## Ca6Ni2Ag9Ir4 (I4mm, no. 107)
ML-r²SCAN results
elastic stiffness C11: 127 GPa

## Rh2SiAs (Pmn21, no. 31)
ML-r²SCAN results
elastic stiffness C11: 301 GPa

## Sm2Pd4P3 (I-4m2, no. 119)
ML-r²SCAN results
elastic stiffness C11: 204 GPa

## Fe3Si4O12 (P-1, no. 2)
ML-r²SCAN+U results
elastic stiffness C11: 137 GPa

## YNiPd (Cmcm, no. 63)
ML-r²SCAN results
elastic stiffness C11: 170 GPa

## Nb2FeRh3 (Cmmm, no. 65)
ML-r²SCAN results
elastic stiffness C11: 325 GPa

## Si2In2Ag (Immm)
ML-r²SCAN results
elastic stiffness C11: 110 GPa

## TiPaCr4 (F-43m, no. 216)
ML-r²SCAN results
elastic stiffness C11: 185 GPa